Learned estimates of DFT results for known or invented materials (not simulated directly).

| Crystal | Symmetry | Method | Lead of parallel spins over the best other order [meV per magnetic atom] |
|---|---|---|---|
| tetragonal IrNi$_6$Ge | P4/mmm | ML-DFT (r2SCAN) | 18 |
| monoclinic Ba$_4$SrCuW$_2$O$_{12}$ | C2/m | ML-r2SCAN+U | -3 |